Values estimated by a neural network for materials that may not exist (not first-principles results)

| crystal | space group | system | theory | remark | result |
|---|---|---|---|---|---|
| InP(110)/BaHfN2(001) stack | - | - | ML-r²SCAN+rVV10 with HSE06 band edges | - | band offset VBM(InP) − VBM(BaHfN2) -0.88 eV |
| AgScGe2O6 | C2/c | germanium-site vacancy | ML-HSE06 hybrid DFT | further charges may be stable | (+1/0) charge transition level above the VBM 0.47 eV |
| ZrTiMo14N24 (zirconium titanium molybdenum nitride) | P-3m1 | - | ML-r2SCAN meta-GGA | - | rigidity modulus 186 GPa |
| Be3N2 | Ia-3 | (111) surface | ML-r2SCAN meta-GGA | - | ionization energy 4.66 eV |
| cesium tin(IV) bromide (101) surface | P4/mnc | from the bulk band edges | ML-HSE06 hybrid DFT | - | ionization energy 7.10 eV |
| In4YN5 | P21 | (10-1) surface | ML-r2SCAN meta-GGA | - | surface energy per unit area 1.42 J/m2 |
| Ni(001)/scheelite-structured PbWO4(101) stack | - | - | ML-r²SCAN+rVV10 with HSE06 band edges | - | Schottky barrier to the conduction band 1.86 eV |
| amorphous Zn30Sb15Te42Se13 | - | - | ML-r²SCAN+rVV10 | a learned potential made the glass | formation energy relative to the pure elements -0.27 eV/atom |
| Ge8Se4SO3 | P-1 | T = 300 K | ML-r²SCAN+rVV10 | - | isotope-pure lattice thermal conductivity (LTC) 3.22 W/m·K |
| Co/Si(110) contact | - | - | ML-r²SCAN with HSE06 band edges | this method failed a lab check | Schottky barrier to the conduction band 0.58 eV |
| manganese(IV) carbonate | P21/c | - | ML-r²SCAN+U | without LO-TO splitting | highest optical phonon frequency at Γ 1534 cm-1 |
| Ba3ReN3 | P63/m | - | ML-r2SCAN meta-GGA | - | estimated bandgap energy 0.00 eV |
| a-La0.65Si0.35O0.963N0.474 | - | - | an ML model of a learned potential | - | mass density (ρ) 5.34 g/cm^3 |
| HfS2(0001) on top of ZnGa2O4(110) | - | - | ML-r²SCAN+rVV10 | this method failed a lab check | separation work 0.36 J/m2 |
| CaLaSe2 (calcium lanthanum selenide) | R-3m | vacancy-mediated selenium self-diffusion, path: the easiest | ML-r²SCAN+rVV10 on a learned potential's paths | - | migration barrier 2.17 eV |
| SiSe2(100) on top of BaMoO4(001) | - | - | ML-r²SCAN+rVV10 | this method failed a lab check | separation work 0.26 J/m2 |